Surrogate-model predictions

{"compound": "β-Si3N4", "system": "Li_Si–Lu_Si", "method": "ML-HSE06", "remark": "shallow levels aren't counted", "(-/2-) defect level above the top of the valence band [eV]": 1.87}
{"compound": "4H-SiC", "space_group": "P63mc", "system": "Au_Si–Si_C", "method": "ML-HSE06", "remark": "shallow levels aren't counted", "(+/0) defect level above the top of the valence band [eV]": 0.88}
{"compound": "2H-MoS2", "space_group": "P63/mmc", "system": "interstitial Cl next to interstitial Mo", "method": "ML-estimated HSE06", "remark": "shallow levels aren't counted", "(3+/2+) defect level above the top of the valence band [eV]": 0.01}
{"compound": "monoclinic HfO2", "system": "Lu_Hf–N_O", "method": "ML-HSE06", "remark": "shallow levels aren't counted", "(4+/3+) defect level above the top of the valence band [eV]": 0.73}
{"compound": "monoclinic ZrO2", "system": "C_O–Se_O", "method": "surrogate HSE06", "remark": "shallow levels aren't counted", "(8+/6+) defect level above the top of the valence band [eV]": 0.71}
{"compound": "corundum (Al2O3)", "system": "Ge_Al–In_Al", "method": "ML-HSE06", "remark": "shallow levels aren't counted", "(+/-) defect level above the top of the valence band [eV]": 5.55}
{"compound": "tetragonal HfSiO4", "space_group": "I41/amd", "system": "In_Hf–Mg_Si", "method": "ML-predicted HSE06", "remark": "shallow levels aren't counted", "(+/0) defect level above the top of the valence band [eV]": 0.45}
{"compound": "GaN", "system": "F_N–S_N", "method": "ML-predicted HSE06", "remark": "shallow levels aren't counted", "(3+/+) defect level above the top of the valence band [eV]": 1.94}
{"compound": "zinc-blende SiGe", "space_group": "F-43m", "system": "B on Ge's site next to S on Si's site, an ordered alloy", "method": "estimated HSE06", "remark": "shallow levels aren't counted", "(0/-) defect level above the top of the valence band [eV]": 0.97}
{"compound": "monoclinic ordered Hf0.5Zr0.5O2", "space_group": "Pc", "system": "Si_Zr–F_i, alloy in an ordered configuration", "method": "ML-predicted HSE06", "remark": "shallow levels aren't counted", "(0/-) defect level above the top of the valence band [eV]": 1.3}
{"compound": "bixbyite In2O3", "system": "Ti_In–Cr_i", "method": "ML-HSE06", "remark": "shallow levels aren't counted", "(2+/+) defect level above the top of the valence band [eV]": 2.09}
{"compound": "diamond (C)", "system": "v_C–Mn_i", "method": "ML-predicted HSE06", "remark": "shallow levels aren't counted", "(0/-) defect level above the top of the valence band [eV]": 3.52}
{"compound": "cubic Sc2O3", "space_group": "Ia-3", "system": "F on O's site next to P on Sc's site", "method": "ML-HSE06", "remark": "shallow levels aren't counted", "(-/3-) defect level above the top of the valence band [eV]": 4.91}
{"compound": "cubic BN", "space_group": "F-43m", "system": "La_B–P_B", "method": "ML-HSE06", "remark": "shallow levels aren't counted", "(2+/0) defect level above the top of the valence band [eV]": 4.23}
{"compound": "CuAu-I ordered In0.5Ga0.5As", "system": "Re_Ga–Ta_In, alloy in an ordered configuration", "method": "estimated HSE06", "remark": "shallow levels aren't counted", "(2+/+) defect level above the top of the valence band [eV]": 0.32}
{"compound": "quartz (SiO2)", "space_group": "P3221", "system": "F_O–N_i", "method": "ML-HSE06", "remark": "shallow levels aren't counted", "(+/0) defect level above the top of the valence band [eV]": 1.34}
{"compound": "ZnO", "system": "Re_Zn–Na_i", "method": "ML-predicted HSE06", "remark": "shallow levels aren't counted", "(3+/2+) defect level above the top of the valence band [eV]": 1.47}
{"compound": "AlN", "system": "Ta_Al–N_i", "method": "surrogate HSE06", "remark": "shallow levels aren't counted", "(-/2-) defect level above the top of the valence band [eV]": 5.21}
{"compound": "Si", "system": "Bi_Si–Pd_Si", "method": "ML-HSE06", "remark": "shallow levels aren't counted", "(+/0) defect level above the top of the valence band [eV]": 0.5}
{"compound": "diamond-cubic Ge", "space_group": "Fd-3m", "system": "As on Ge's site next to interstitial Fe", "method": "surrogate HSE06", "remark": "shallow levels aren't counted", "(2+/+) defect level above the top of the valence band [eV]": 0.15}
{"compound": "MgO", "space_group": "Fm-3m", "system": "In on Mg's site next to interstitial Cu", "method": "ML-predicted HSE06", "remark": "shallow levels aren't counted", "(2+/0) defect level above the top of the valence band [eV]": 5.16}
{"compound": "GaAs", "system": "Hf_Ga–As_i", "method": "ML-predicted HSE06", "remark": "shallow levels aren't counted", "(+/0) defect level above the top of the valence band [eV]": 0.45}
{"compound": "rhombohedral perovskite LaAlO3", "system": "Mg_Al–Zn_Al", "method": "ML-predicted HSE06", "remark": "shallow levels aren't counted", "(2+/+) defect level above the top of the valence band [eV]": 0.11}
{"compound": "wurtzite BeO", "system": "Sr_Be–Li_i", "method": "ML-predicted HSE06", "remark": "shallow levels aren't counted", "(-/3-) defect level above the top of the valence band [eV]": 9.34}
{"compound": "fluorite CeO2", "system": "Li_Ce–Li_Ce", "method": "surrogate HSE06", "remark": "shallow levels aren't counted", "(-/2-) defect level above the top of the valence band [eV]": 1.17}
{"compound": "ZnSe", "system": "Cl_Se–La_Zn", "method": "ML-HSE06", "remark": "shallow levels aren't counted", "(2+/0) defect level above the top of the valence band [eV]": 2.21}